These calculated values have been blurred a little, so none is exact

wurtzite GaN [P63mc], Sc_Ga substitution paired with a Ga_i interstitial by approximate HSE06 (remark: Sc_Ga–Ga_i(+1) has rearranged away from the named sites) -> binding energy (positive if they attract) (Sc_Ga(0) + Ga_i(+1) → Sc_Ga–Ga_i(+1)) 0.67 eV
α-quartz SiO2, Al_Si-N_O pair by approximate HSE06 -> binding energy of the neutral pair 1.77 eV
β-Ga2O3, Al on Ga's site next to Ti on Ga's site by approximate HSE06 -> binding energy, neutral complex from neutral partners -0.19 eV